Machine-learning estimates, not calculations

Calculations on one C atom in place of a host Ga atom paired with La at a site normally held by Ga at nearest-neighbour distance in wurtzite GaN with ML-HSE06 (remark: shallow levels aren't counted) yield a charge transition level (+1/0) below the conduction band minimum of 0.17 eV.